# Neural-network predictions for known or invented materials

Calculations on Ni3Co3Fe [R3m] with ML-PBEsol with spin–orbit coupling yield a resistivity ρ at 300 K of 3.2 micro-ohm cm. Calculations on IrV3 [Pm-3n] with ML-r²SCAN yield a resistivity ρ at 300 K of 19 micro-ohm cm. With ML-r²SCAN, we obtain for Ir2InZn [Imm2] a resistivity ρ at 300 K of 6 micro-ohm cm. Calculations on Mo3CrSi8 [P4/mmm] with ML-PBEsol with spin–orbit coupling yield a resistivity ρ at 300 K of 26 micro-ohm cm. With ML-PBEsol, we obtain for MnCoGe [Pnma] a resistivity ρ at 300 K of 37 micro-ohm cm. Calculations on Al2Ru3 [R-3] with ML-r²SCAN yield a resistivity ρ at 300 K of 68 micro-ohm cm. Calculations on Co6Ga2Al4LaCa2 [I4/mmm] with ML-r²SCAN yield a resistivity ρ at 300 K of 33 micro-ohm cm. Calculations on Zr5Ge2C3 [R-3m] with ML-PBEsol yield a resistivity ρ at 300 K of 21 micro-ohm cm.